Q: What does ML-r²SCAN+U give for ScCrO3 (scandium chromium oxide) (#62)?
A: The bulk modulus is 217 GPa.

Q: What does ML-r²SCAN give for intermetallic MgAg3Au (#63)?
A: The bulk modulus is 99 GPa.